Rough figures, taken from calculations and perturbed at random

θ-Al<sub>2</sub>O<sub>3</sub>, H<sub>i</sub>–Va<sub>Al</sub> center | approximate HSE06 hybrid DFT | transition level above valence band (+1/0) 0.08 eV
Ge, Va<sub>Ge</sub>–In<sub>Ge</sub> center | approximate HSE06 hybrid DFT | transition level above valence band (-2/-3) 0.08 eV
cassiterite (SnO<sub>2</sub>), H<sub>i</sub>–Va<sub>Sn</sub> center | approximate HSE06 hybrid DFT (remark: v_Sn–H_i(+1) can rearrange into a lower defect; the host may rearrange around v_Sn–H_i(+1); the host may rearrange around v_Sn–H_i(0); v_Sn–H_i can rearrange into a lower defect) | transition level above valence band (+1/0) 1.37 eV
zincblende SiGe, Va<sub>Si</sub>–B<sub>Si</sub> center, atomically ordered alloy | approximate HSE06 hybrid DFT (remark: B_Si–v_Si can rearrange into a lower defect) | transition level above valence band (0/-1) 0.4 eV
wurtzite GaN (space group P63mc), Li on Ga's site | approximate HSE06 hybrid DFT | transition level above valence band (-1/-2) 1.08 eV
C-type Sc<sub>2</sub>O<sub>3</sub>, N<sub>O</sub>–F<sub>O</sub> center | approximate HSE06 hybrid DFT | transition level above valence band (0/-1) 5.7 eV
BN (space group F-43m), C on N's site next to S on N's site | approximate HSE06 hybrid DFT | transition level above valence band (+1/0) 1.14 eV
InGaZnO4 (space group P2/m), Li on Zn's site next to Zn on Ga's site, an ordered alloy | approximate HSE06 hybrid DFT | transition level above valence band (-1/-2) 1.06 eV
monoclinic HfO2 (space group P21/c), C on O's site next to N on O's site | approximate HSE06 hybrid DFT (remark: C_O–N_O(+7) may not be converged; the host may rearrange around C_O–N_O(+5); a level of C_O–N_O may be missing) | transition level above valence band (+7/+5) 0.23 eV
α-quartz SiO2 (space group P3221), Mg on Si's site next to S on O's site | approximate HSE06 hybrid DFT (remark: Mg_Si–S_O(+3) has rearranged away from the named sites; Mg_Si–S_O(+3) may not be converged; the host may rearrange around Mg_Si–S_O(+3)) | transition level above valence band (+3/+2) 1.3 eV
hexagonal La<sub>2</sub>O<sub>3</sub> (space group P-3m1), Va<sub>O</sub>–Si<sub>La</sub> center | approximate HSE06 hybrid DFT | transition level above valence band (+2/+1) 3.73 eV
4H-SiC (space group P6<sub>3</sub>mc), Va<sub>C</sub>–S<sub>C</sub> center | approximate HSE06 hybrid DFT (remark: S_C–v_C(+4) may not be converged) | transition level above valence band (+4/+3) 0.42 eV
2H-MoS<sub>2</sub> (space group P6<sub>3</sub>/mmc), O<sub>S</sub>–C<sub>S</sub> center | approximate HSE06 hybrid DFT (remark: C_S–O_S(0) has its parts in two layers; C_S–O_S(-1) has its parts in two layers) | transition level above valence band (0/-1) 0.81 eV
InP, H<sub>i</sub>–Se<sub>P</sub> center | approximate HSE06 hybrid DFT | transition level above valence band (+2/0) 0.95 eV
monoclinic ZrO<sub>2</sub> (space group P2<sub>1</sub>/c), Va<sub>O</sub> | approximate HSE06 hybrid DFT | transition level above valence band (0/-1) 4.72 eV
ZnTe, P<sub>Te</sub>–N<sub>Te</sub> center | approximate HSE06 hybrid DFT (remark: the host may rearrange around N_Te–P_Te(+2)) | transition level above valence band (+2/-2) 0.4 eV
2H-WSe2 (space group P63/mmc), P on Se's site next to Re on W's site | approximate HSE06 hybrid DFT (remark: at or just beyond a band edge in HSE06) | transition level above valence band (0/-1) 1.62 eV
AlN, O<sub>N</sub>–Hf<sub>Al</sub> center | approximate HSE06 hybrid DFT | transition level above valence band (0/-1) 4.9 eV
anatase TiO<sub>2</sub>, Y<sub>Ti</sub>–Y<sub>Ti</sub> center | approximate HSE06 hybrid DFT (remark: the host may rearrange around Y_Ti–Y_Ti(+2); the host may rearrange around Y_Ti–Y_Ti(+1)) | transition level above valence band (+2/+1) 0.49 eV